Estimated by a model fitted to DFT

Q: What does estimated r²SCAN+rVV10 give for the orthorhombic BaPd(010)/cubic NiMnSb(100) interface?
A: The W_sep is 1.6 J m⁻².